Machine-learning estimates, not calculations

1. 4H-SiC, Zn substituting for Si and As occupying one Si site side by side: surrogate HSE06 (remark: shallow levels aren't counted) +1/0 level, VBM-referenced 0.04 eV
2. polar orthorhombic HfO2 (space group Pca21), Si occupying one Hf site and Cd substituting for Hf on neighbouring sites: ML-HSE06 (remark: shallow levels aren't counted) position of the -2/-3 level above the VBM 5.33 eV